Task: estimate the ML-r2SCAN+rVV10 result for amorphous Sn48Ta30In22 oxide (remark: a learned potential made the glass).
Answer: Young's modulus E 114 GPa

Task: estimate the ML-r2SCAN+rVV10 result for a-(In2O3)0.486(Ga2O3)0.349(ZnO)0.165 (remark: a learned potential made the glass).
Answer: Young's modulus E 109 GPa

Task: estimate the ML-r2SCAN meta-GGA result for amorphous Cr55B25Zr20 (remark: a learned potential made the glass; the modulus is about 15% above a fully relaxed glass's).
Answer: Young's modulus E 138 GPa

Task: estimate the ML-r2SCAN+rVV10 result for amorphous Si64Co36 oxynitride with 20% N (remark: a learned potential made the glass).
Answer: Young's modulus E 93 GPa

Q: What does ML-r2SCAN+rVV10 give for a-(SiO2)0.53(ZrO2)0.47 (remark: a learned potential made the glass)?
A: The Young's modulus E is 85 GPa.

Q: What does ML-r2SCAN+rVV10 give for amorphous Ti45Hf43Y12 oxide (remark: a learned potential made the glass)?
A: The Young's modulus E is 133 GPa.

Task: estimate the ML-r2SCAN+rVV10 result for a-(SiO2)0.698(La2O3)0.163(HfO2)0.14 (remark: a learned potential made the glass).
Answer: Young's modulus E 76 GPa

Task: estimate the ML-r2SCAN+rVV10 result for a-Zr0.68Sr0.19B0.13O0.632N0.742 (remark: a learned potential made the glass).
Answer: Young's modulus E 109 GPa

Q: What does ML-r2SCAN+rVV10 give for amorphous Ge52As48 (remark: a learned potential made the glass)?
A: The Young's modulus E is 54 GPa.

Task: estimate the ML-r2SCAN+rVV10 result for a-Sn21Ge79 (remark: a learned potential made the glass).
Answer: Young's modulus E 69 GPa

Task: estimate the ML-r2SCAN+rVV10 result for a-(SnO2)0.711(Ga2O3)0.12(In2O3)0.084(ZnO)0.084 (remark: a learned potential made the glass).
Answer: Young's modulus E 125 GPa

Q: What does ML-r2SCAN+rVV10 give for a-Te0.89Lu0.11O0.778N0.778 (remark: a learned potential made the glass)?
A: The Young's modulus E is 43.3 GPa.

Q: What does ML-r2SCAN+rVV10 give for a-Sb13Te20Se67 (remark: a learned potential made the glass)?
A: The Young's modulus E is 16.3 GPa.

Task: estimate the ML-r2SCAN+rVV10 result for amorphous Ge13S48Se39 (remark: a learned potential made the glass).
Answer: Young's modulus E 11.1 GPa

Q: What does ML-r2SCAN+rVV10 give for amorphous Si62Ca28Ba10 oxide (remark: a learned potential made the glass)?
A: The Young's modulus E is 64 GPa.

Q: What does ML-r2SCAN+rVV10 give for a-Hf0.47Si0.28Sr0.25O0.803N0.631 (remark: a learned potential made the glass)?
A: The Young's modulus E is 110 GPa.

Q: What does ML-r2SCAN+rVV10 give for Ni metallic glass (ρ = 2.834 g/cm³) (remark: a learned potential made the glass)?
A: The Young's modulus E is 217 GPa.

Q: What does ML-r2SCAN+rVV10 give for a-Sn0.83La0.17O0.23N1.123 (remark: a learned potential made the glass)?
A: The Young's modulus E is 96 GPa.

Task: estimate the ML-r2SCAN+rVV10 result for a-(In2O3)0.399(MgO)0.294(WO3)0.308 (remark: a learned potential made the glass).
Answer: Young's modulus E 92 GPa

Task: estimate the ML-r2SCAN+rVV10 result for a-Ga0.84Si0.16O0.632N0.632 (remark: a learned potential made the glass).
Answer: Young's modulus E 140 GPa

Q: What does ML-r2SCAN+rVV10 give for a-In52Hf19Te29 (remark: a learned potential made the glass)?
A: The Young's modulus E is 43.3 GPa.

Q: What does ML-r2SCAN+rVV10 give for a-Si5C84H11 (at.%, ρ = 2.085 g/cm³) (remark: a learned potential made the glass)?
A: The Young's modulus E is 206 GPa.

Q: What does ML-r2SCAN+rVV10 give for a-Si51H49 (at.%, ρ = 1.923 g/cm³) (remark: a learned potential made the glass)?
A: The Young's modulus E is 59 GPa.

Task: estimate the ML-r2SCAN meta-GGA result for Ni57La26Hf17 metallic glass (remark: a learned potential made the glass; the modulus is about 15% above a fully relaxed glass's).
Answer: Young's modulus E 56 GPa